formula	symmetry	method	negative ratio of transverse to axial strain
Sn3InRh4Sr2	Pnnm	ML-r²SCAN	0.357
SnAgLaSr	F-43m	ML-r²SCAN	0.273
Cu2NiLa	P-1	ML-r²SCAN	0.365
AsSr2SbO6	R3m	ML-r²SCAN	0.311
CrLa3Ge3	C2/m	ML-r²SCAN	0.241
PdAl5Ca6	P2_1/m	ML-r²SCAN	0.260
CuRhLaSi2	I-4m2	ML-r²SCAN	0.303
SrAl2ThO6	I4/mmm	ML-r²SCAN	0.240
CrAsPPd	C2	ML-r²SCAN	0.299
Rh3MnNb2	Cmmm	ML-r²SCAN	0.319
Pt4CeP2	Pnma	ML-r²SCAN	0.385
MgCa3Ge2O8	P-3m1	ML-r²SCAN	0.293